Estimated by a model fitted to DFT

monoclinic HfO2, nearest-neighbour configuration of substitutional Lu on the Hf site and O at an interstitial site
functional: estimated HSE06
remark: shallow levels aren't counted
position of the +1/0 level above the VBM: 1.19 eV

α-Al2O3, Lu_Al-Y_Al pair
functional: estimated HSE06
binding energy of the pair in charge state +1: 0.26 eV

bixbyite In2O3, Sr_In-N_i pair
functional: ML-predicted HSE06
association energy for Sr_In(-1) + N_i(+1) → Sr_In–N_i(0): 0.81 eV

α-quartz SiO2, P on Si's site next to interstitial Si
functional: ML-HSE06
fixed-charge binding energy for P_Si(+1) + Si_i(-1) → P_Si–Si_i(0): 2.81 eV

wurtzite GaN, nearest-neighbour configuration of an extra Ga atom between lattice sites and Fe substituting for Ga
functional: surrogate HSE06
remark: shallow levels aren't counted
(+2/0) level measured from the valence band maximum: 2.62 eV

tetragonal GeO2, Ta substituting for Ge paired with an interstitial Cr atom at nearest-neighbour distance
functional: surrogate HSE06
binding energy (attraction positive) for Ta_Ge(+1) + Cr_i(0) → Ta_Ge–Cr_i(+1): 0.51 eV

3C-SiC, complex of substitutional magnesium on the carbon sublattice and scandium at a carbon site
functional: ML-HSE06
binding energy (attraction positive) for Mg_C(-1) + Sc_C(0) → Mg_C–Sc_C(-1): 1.65 eV

germanium, nearest-neighbor pair of interstitial H and Pd at a Ge site
functional: ML-predicted HSE06
remark: shallow levels aren't counted
CBM-referenced depth of ε(0/-1): 0.43 eV

monoclinic ZrO2, interstitial H next to interstitial Li
functional: surrogate HSE06
remark: shallow levels aren't counted
location of ε(+2/0) above the valence band edge: 3.71 eV

silicon, nearest-neighbor pair of interstitial sodium and a sodium atom at an interstitial site
functional: ML-estimated HSE06
remark: shallow levels aren't counted
depth of the +2/0 level below the CBM: 0.16 eV

zinc-blende BAs, In on B's site next to W on B's site
functional: estimated HSE06
pair binding energy at total charge 0: 0.07 eV

β-Ga2O3, interstitial Cr with an interstitial Ga atom as its nearest neighbour
functional: ML-estimated HSE06
remark: shallow levels aren't counted
transition level for +3/+1 relative to the VBM: 3.46 eV